Estimates for ideal, clean interfaces

- P6<sub>3</sub>/mmc GaS (0001) on R-3m RbDyS<sub>2</sub> (0001): estimated r²SCAN+rVV10 work of separation 0.2 J/m2
- Pm-3m CoAl(100) on I-42d AgInS2(110): estimated r²SCAN+rVV10 (remark: this method failed a lab check: work of separation) work of separation 3.16 J/m2
- Pm-3m BaMoO<sub>3</sub> (100) on F-43m AgI (100): estimated r²SCAN+rVV10 (remark: this method failed a lab check: work of separation) work of separation 0.79 J/m2
- Fm-3m Co<sub>2</sub>MnGa (110) on P3<sub>1</sub>21 IrGe<sub>4</sub> (10-11): estimated r²SCAN+rVV10 work of separation 2.73 J/m2
- Fm-3m NbN (100) on P4<sub>2</sub>/mnm GeO<sub>2</sub> (100): estimated r²SCAN+rVV10 (remark: this method failed a lab check: work of separation) work of separation 1.93 J/m2
- P6/mmm TaB<sub>2</sub> (10-11) on P-3m1 Ta<sub>2</sub>C (10-10): estimated r²SCAN+rVV10 work of separation 4.8 J/m2
- Cmcm YSi (001) on Fm-3m Co<sub>2</sub>MnAl (110): estimated r²SCAN+rVV10 work of separation 2.67 J/m2
- Pm-3m NdCd (111) on Pm-3m YbIn (110): estimated r²SCAN+rVV10 work of separation 1.82 J/m2